These calculated values have been blurred a little, so none is exact

Compound & Space group & System & Functional & Remark & Result \\
\hline
wurtzite GaN & P63mc & Ca on Ga's site next to Mg on Ga's site & approximate HSE06 hybrid DFT & - & E_b (energy cost of separating the pair) for neutral pair from neutral constituents 0.72 eV \\
wurtzite AlN & P63mc & Zn on Al's site next to Zn on Al's site & approximate HSE06 hybrid DFT & - & E_b (energy cost of separating the pair) for Zn_Al^0 + Zn_Al^+1 → (Zn_Al-Zn_Al)^+1 0.35 eV \\
β-Si3N4 & P63/m & B on Si's site next to P on Si's site & approximate HSE06 hybrid DFT & - & E_b (energy cost of separating the pair) for Fermi level in the middle of the gap 0.75 eV \\
3C-SiC & F-43m & B on Si's site next to a vacancy of Si & approximate HSE06 hybrid DFT & B_Si–v_Si(+1) can rearrange into a lower defect; B_Si–v_Si(0) can rearrange into a lower defect; B_Si–v_Si can rearrange into a lower defect; at or just beyond a band edge in HSE06 & (0/+1) charge transition level above the VBM 0.01 eV \\